Machine-learning estimates, not calculations

ML-r2SCAN+rVV10 gives Ta₂Ni(110) [I4/mcm]/MoGe₂(001) [Pnma] an ideal work of separation of 4.27 J/m2.
ML-r2SCAN+rVV10 gives CsN₃(100) [I4/mcm]/CdCl₂(0001) [R-3m] an ideal work of separation of 0.2 J/m2.
ML-r2SCAN+rVV10 predicts that CuInSe₂(110) [I-42d]/Gd₃BiO₃(100) [C2/m] has an ideal work of separation of 1.01 J/m2.
ML-r2SCAN+rVV10 predicts that Im-3m Ir3Ge7(100) on I4/mmm NbPd3(001) has an ideal work of separation of 3.47 J/m2.
ML-r2SCAN+rVV10 gives CaTi₂O₄(021) [Cmcm]/Cu(111) [Fm-3m] an ideal work of separation of 2.63 J/m2.
ML-r2SCAN+rVV10 gives Co(0001) [P6₃/mmc]/NiB(010) [Cmcm] an ideal work of separation of 3.7 J/m2.
ML-r2SCAN+rVV10 predicts that Hf₃Te₂(001) [I4/mmm]/Mo₃Si(100) [Pm-3n] has an ideal work of separation of 1.29 J/m2.
ML-r2SCAN+rVV10 gives BaSnO₃(100) [Pm-3m]/LiBr(100) [Fm-3m] an ideal work of separation of 0.9 J/m2.
ML-r2SCAN+rVV10 predicts that Hf₅Ge₃(10-10) [P6₃/mcm]/GaAs(110) [F-43m] (remark: this method failed a lab check: work of separation) has an ideal work of separation of 2.41 J/m2.
ML-r2SCAN+rVV10 predicts that Fm-3m BaS(100) on Pbca HfO2(001) has an ideal work of separation of 0.95 J/m2.
ML-r2SCAN+rVV10 predicts that Pm-3m TbMg(100) on Pnma La2TiO5(001) (remark: this method failed a lab check: work of separation) has an ideal work of separation of 2.35 J/m2.
ML-r2SCAN+rVV10 predicts that NiSb(10-10) [P6₃/mmc]/Ta₆S(10-1) [C2/c] has an ideal work of separation of 2.5 J/m2.
ML-r2SCAN+rVV10 predicts that LiCl(100) [Fm-3m]/AgInTe₂(110) [I-42d] has an ideal work of separation of 0.19 J/m2.
ML-r2SCAN+rVV10 predicts that TiAl₃(101) [I4/mmm]/Rb₂S₃(110) [Cmc2₁] (remark: this method failed a lab check: work of separation) has an ideal work of separation of 1.56 J/m2.
ML-r2SCAN+rVV10 gives P213 PdGa(100) on Fd-3m Gd2Ti2O7(100) (remark: this method failed a lab check: work of separation) an ideal work of separation of 1.02 J/m2.
ML-r2SCAN+rVV10 predicts that NaBr(100) [Fm-3m]/SrF₂(111) [Fm-3m] has an ideal work of separation of 0.25 J/m2.